* CuInTi4Se8 in R3m, #160, (10-11) face: ML-r2SCAN surface energy 0.4 J/m2